compound & symmetry & theory & remark & result \\
\hline
InAs/HgCdS (12.5% Hg) heterojunction, strained to GaSb (001) & - & ML-HSE06 with spin–orbit coupling & this method failed a lab check & hole barrier from the first layer into the second 1.00 eV \\
intermetallic La$_2$Ni$_3$CuSn$_4$ & C2/m, No. 12 & ML-r²SCAN & - & predicted band gap 0.00 eV \\